ordered In0.25Ga0.75P (space group No. 31), (1 0 0) slab; ML-r²SCAN; surface formation energy: 0.75 J/m²
PbMnO2 (space group No. 26), (1 2 0) slab; ML-r²SCAN; ionization potential: 4.04 eV
LiSi2P3 (space group Cc); ML-r²SCAN+rVV10; estimated energy gap: 1.09 eV
TlFe(CO3)(SeO3) (space group P31c), at 300 K; ML-r²SCAN; lattice thermal conductivity without isotope scattering: 1.23 W/(m·K)
B1 MgO(100)/CrSI(001) [Pmmn] stack; ML-r²SCAN+rVV10 (remark: this method failed a lab check); W_sep: 0.28 J/m²
interface of ZnxCd1−xSe (x = 0.5) with In0.8125Al0.0625Ga0.125As0.375P0.625, pseudomorphic on InP(001); ML-HSE06 with spin–orbit coupling (remark: this method failed a lab check); valence band offset Ev(Zn0.5Cd0.5Se) − Ev(In0.8125Al0.0625Ga0.125As0.375P0.625): -0.55 eV
amorphous Si92Ti8 oxynitride with 28% N; an ML model of a learned potential; specific mass: 2.56 g/cm³
PbWO4(101)/Zn(0001) interface; ML-r²SCAN+rVV10 (remark: this method failed a lab check); W_sep: 0.45 J/m²
NaSr6In2O6 (space group I4/mmm), (112) surface; ML-r²SCAN; surface formation energy: 0.64 J/m²
V6Cr6CoW3 (space group Amm2); ML-r²SCAN; formation energy: 0.03 eV atom⁻¹
Ga4CuRh5 (space group No. 123); ML-r²SCAN; Drude plasma frequency: 4.29 eV
Np12Cu (space group No. 139); ML-r²SCAN; G: 55 GPa